Estimates from a network trained on simulations for materials that may not exist (not calculations)

Task: estimate the ML-r2SCAN+rVV10 result for amorphous As41Ge12Se47 (remark: a learned potential made the glass).
Answer: average coordination number 2.6

Q: What does ML-r2SCAN+rVV10 give for AuCuGeO3 [Fdd2]?
A: The ρ is 7.53 g/cm3.

Q: What does ML-r2SCAN+rVV10 and r2SCAN give for CoFeO3 [P-31m]?
A: The electron effective mass including polaronic renormalisation is 4.5 mₑ.

Task: estimate the ML-r2SCAN with HSE06 band edges result for Ni on Zn's site in Ag2ZnSiSe4 [Pc] (in the growth that favours it most) (remark: further charges may be stable).
Answer: defect formation energy at the valence band maximum (q = +1) 0.22 eV